# Estimates from a network trained on simulations for real and hypothetical materials (not first-principles results)

We ran ML-r2SCAN with HSE06 band edges on a fluorine dopant on a selenium site (FSe) in ordered Mg$_{0.125}$Zn$_{0.875}$Se (F-43m) (at the allowed chemical potentials that minimize its formation energy) (remark: further charges may be stable) and found that its formation energy with Fermi level in mid gap is 1.5 eV.
We ran an ML model of a learned potential on non-crystalline silicon scandium oxide (Sc/(Si+Sc) = 0.23) and found that its density is 2.4 g/cm³.